Learned estimates of DFT results for materials that may not exist:

Task: estimate the ML-r2SCAN+rVV10 result for amorphous Y15Si7Te67Se11 (remark: a learned potential made the glass).
Answer: Young's modulus 22 GPa

Task: estimate the ML model of a dielectric-dependent hybrid + SOC result for the β-Al₁.₅Ga₀.₅O₃/β-Al₀.₇₅Ga₁.₂₅O₃ heterojunction grown on β-Al₁.₅In₀.₂₅Ga₀.₂₅O₃(001) (remark: this method failed a lab check).
Answer: valence band step from β-Al₀.₇₅Ga₁.₂₅O₃ to β-Al₁.₅Ga₀.₅O₃ -0.2 eV

Q: What does ML-DFT (PBEsol) give for Mn2Y2Nb5Ca (space group P4/mmm)?
A: The shear elastic modulus is 32 GPa.

Q: What does ML-r2SCAN+rVV10 give for NiSr₃ (space group P1)?
A: The B_0 is 16 GPa.

Task: estimate the ML-HSE06 hybrid DFT result for the magnesium tin nitride (001) surface (space group I-42d) (from the bulk band edges).
Answer: E_vac − E_VBM 6.0 eV

Task: estimate the ML-r2SCAN+rVV10 result for a film of C2/m tantalum diarsenide (10-1) on Pn-3m cuprous oxide (111) (remark: this method failed a lab check).
Answer: work of separation (WoS) 1.4 J m-2

Q: What does ML-r2SCAN+rVV10 give for Pm-3n Mo3Ge(111) on Pm-3n Nb3Pt(100) (remark: this method failed a lab check)?
A: The work of separation (WoS) is 5.4 J m-2.

Task: estimate the ML-r2SCAN+U+rVV10 result for In₄V₃TiMg₄Cl₂₄ (space group Cmce).
Answer: electron effective mass m* 15 m_0

Task: estimate the ML-r2SCAN+rVV10 with HSE06 band edges result for the ceria(111)/chromium(110) interface.
Answer: n-type SBH 0.6 eV

Q: What does ML-r2SCAN+rVV10 give for amorphous Zr74Ta26 oxide (remark: a learned potential made the glass)?
A: The Young's modulus is 128 GPa.

Q: What does ML-r2SCAN+rVV10 give for ZnNaKS₂ (space group P-43m)?
A: The electron effective mass m* is 0.3 m_0.

Task: estimate the ML-r2SCAN+rVV10 with HSE06 band edges result for Pmc2₁ AlInN₂(100) [wurtzite (11-20)] on a P-4m2 Si₃Ge(112) [diamond structure (110)] substrate.
Answer: valence band step from Si₃Ge to AlInN₂ -1.7 eV

Q: What does ML-HSE06 hybrid DFT give for YGeF7 (space group P-4m2)?
A: The ion-clamped dielectric constant is 2.1.

Task: estimate the ML-r2SCAN with HSE06's shift result for Al₀.₇₄Si₀.₁₅Hf₀.₁₁O₀.₆₅N₀.₆₅ glass (remark: a learned potential made the glass; this method failed a lab check).
Answer: estimated Tauc bandgap E_g 4.3 eV

Q: What does ML-r2SCAN meta-GGA give for ZnAu₄Pt₂ (space group I4/mmm)?
A: The shear elastic modulus is 38 GPa.

Q: What does ML-r2SCAN meta-GGA give for a dilute Ga impurity in α-aluminum?
A: The impurity solution energy relative to its pure element is 0.3 eV.